A fitted model's guesses for possibly hypothetical materials

Rb2ScCl5 (I4mm, no. 107) | ML-HSE | estimated band gap E_g 5.22 eV
K13YbSn3O14 (C2/c) | ML-GW (G0W0 from HSE06) | estimated band gap E_g 4.95 eV
LiInGa3Ag3Se8 (I-42d) | ML-DD-RSH-CAM with spin-orbit coupling | estimated band gap E_g 2.00 eV
TlCuPdF5 (Imma, no. 74) | ML-HSE | estimated band gap E_g 2.15 eV